Values estimated by a neural network for known or invented materials (not simulated directly).

1. Fe3Co20Ni9 in P2: ML-DFT-r2SCAN intraband plasma frequency 5.43 eV
2. Ta4Nb2PdC5 in P2221: ML-DFT-r2SCAN intraband plasma frequency 2.83 eV
3. TaTi8RhN8 in Cmcm: ML-DFT-r2SCAN intraband plasma frequency 3.93 eV
4. Ir2PdIn3 in P4/mmm: ML-DFT-r2SCAN intraband plasma frequency 5.44 eV
5. La10MgAl2Zn4Pd4 in P4/nmm: ML-DFT-r2SCAN intraband plasma frequency 2.55 eV
6. YAgGe in P-62m: ML-DFT-r2SCAN intraband plasma frequency 1.20 eV
7. Bi6Pd2Si in P-3m1: ML-DFT-r2SCAN intraband plasma frequency 4.85 eV
8. ZnBi2 in P6/mmm: ML-DFT-r2SCAN Drude plasma frequency calculated with r2SCAN 8.46 eV
9. Ga4Al in I4/m: ML-DFT-r2SCAN intraband plasma frequency 9.91 eV
10. CaMgAl2CuAg in Cm: ML-DFT-r2SCAN intraband plasma frequency 5.50 eV
11. Mg3Pd2Cu in Cmmm: ML-DFT-r2SCAN intraband plasma frequency 7.25 eV
12. Y3ScZn2 in P-3m1: ML-DFT-r2SCAN intraband plasma frequency 2.39 eV
13. MgPtIn4 in Cmcm: ML-DFT-r2SCAN intraband plasma frequency 5.44 eV
14. YZrGe4 in Amm2: ML-DFT-r2SCAN intraband plasma frequency 4.00 eV
15. Mg4ZrAu5 in P4/mmm: ML-DFT-r2SCAN intraband plasma frequency 6.52 eV
16. CaLa7 in Fm-3m: ML-DFT-r2SCAN intraband plasma frequency 2.54 eV
17. Re2CN3 in P21: ML-DFT-r2SCAN intraband plasma frequency 2.05 eV
18. YHf3N4 in C2/m: ML-DFT-r2SCAN intraband plasma frequency 6.88 eV
19. La5Sr2 in Cm: ML-DFT-r2SCAN intraband plasma frequency 1.50 eV
20. Ca7Sc49Si24 in Cmmm: ML-r²SCAN, from the Fermi surface mean intraband plasma frequency 1.26 eV
21. Ca2Zn3Ga3Cu5Pd in C2/m: ML-r²SCAN, from the Fermi surface mean intraband plasma frequency 5.48 eV
22. Gd2Sn(AsO4)3 in R-3c: ML-r²SCAN+U intraband plasma frequency 1.02 eV
23. GdPdGaZn2 in Imm2: ML-DFT-r2SCAN intraband plasma frequency 5.18 eV
24. Sr2Pd3Bi5 in Cmc21: ML-r²SCAN+rVV10 intraband plasma frequency 2.31 eV